Estimated by a model fitted to DFT

{"formula": "HfO2", "sg": "Pca21", "case": "W on Hf's site next to Zr on Hf's site", "xc": "surrogate HSE06", "remark": "shallow levels aren't counted", "position of the +1/0 level above the VBM [eV]": 3.46}